Learned estimates of DFT results.

We ran ML-r2SCAN+rVV10 on amorphous Sn46Zr32As22 oxide (remark: a learned potential made the glass) and found that its density ρ is 5.66 g/cm³.
We ran ML-r2SCAN on Pb2In2Se5 (Cmcm) and found that its estimated Eg is 0.79 eV.
When AcOsH5 (Cmcm) is calculated with ML-r2SCAN, the mh* is 2.23 m_0.
When Re3Ni4Ge2Si2 (Immm) is calculated with ML-r2SCAN, quasi-harmonic to first order, the mean linear thermal expansion coefficient at room temperature from r2SCAN is 7.8 ppm/K.
When PbTi0.25Zr0.75O3/YInO3 on a (001) BaSn0.25Ti0.75O3 substrate is calculated with an ML model of a dielectric-dependent hybrid with spin–orbit coupling (remark: this method failed a lab check), the valence band offset of PbZr0.75Ti0.25O3 with respect to YInO3 is 0.81 eV.
When amorphous Si79Al15Ba6 oxide is calculated with ML-r2SCAN+rVV10 (remark: a learned potential made the glass), the density ρ is 2.51 g/cm³.
We ran ML-r2SCAN+rVV10 on amorphous Hf81Al12Mg7 oxynitride with 35% N (remark: a learned potential made the glass) and found that its Young's modulus is 162 GPa.
When Y4TiGa (C2/c) is calculated with ML-r2SCAN, the estimated Eg is 0.00 eV.
We ran ML-r2SCAN on Y2Al3Br6F9 (Cmcm) (remark: without LO-TO splitting) and found that its highest phonon wavenumber at q = 0 (without LO–TO splitting) is 748 cm^-1.
We ran ML-r2SCAN on MgCoZn (Imma) and found that its formation energy per atom is -0.07 eV/atom.
We ran ML-r2SCAN with hybrid band edges on a-Hf0.9Y0.1O1.95/1L-MoTe2 (remark: a learned potential made the glass; this method failed a lab check) and found that its conduction band offset of Hf0.9Y0.1O1.95 with respect to MoTe2 is 1.88 eV.
When oxygen vacancy (Vac(O)) diffusion in beryllium oxide (P63mc) (ion charge: -2, path: the easiest) is calculated with ML-r2SCAN on a learned potential's paths, the migration energy barrier is 2.33 eV.
When the Pb3O2Br2(100) surface (C2/m) (from the bulk band edges) is calculated with ML-r2SCAN, the E_vac − E_VBM is 6.00 eV.
We ran ML-r2SCAN on Rh2PdSi3 (P212121) and found that its estimated Eg is 0.00 eV.
When CuMgSeO3·2H2O (P1) is calculated with ML-r2SCAN, the mh* is 11.8 m_0.
We ran ML-r2SCAN on W4MnB4 (Immm) and found that its G-modulus is 207 GPa.
When glassy Sc16Se50Si34 is calculated with ML-r2SCAN+rVV10 (remark: a learned potential made the glass), the Young's modulus is 33.1 GPa.
We ran ML-r2SCAN on MgCo2P2 (I4/mmm) and found that its Drude plasma frequency is 4.31 eV.
We ran ML-r2SCAN on Ca2RhSi (Cc) and found that its estimated Eg is 0.00 eV.
We ran ML-r2SCAN+rVV10 on Ta(110) on PtSi(011) (MnP structure) (remark: this method failed a lab check) and found that its work of separation is 3.86 J/m^2.
We ran ML-r2SCAN+rVV10 on glassy Ge16Se17Te67 (remark: a learned potential made the glass) and found that its Young's modulus is 18.1 GPa.
We ran ML-r2SCAN with HSE06's shift on glassy In52S39Se9 (remark: a learned potential made the glass; this method failed a lab check) and found that its estimated E_Tauc is 0.80 eV.
We ran ML-r2SCAN+rVV10 with HSE06 band edges on body-centered cubic Nb(100) deposited on cubic K2O(110) (remark: this method failed a lab check) and found that its n-type Schottky barrier height is 0.39 eV.
When Ca4Fe3Pd12Rh (Pna21) is calculated with ML-r2SCAN, the G-modulus is 39.8 GPa.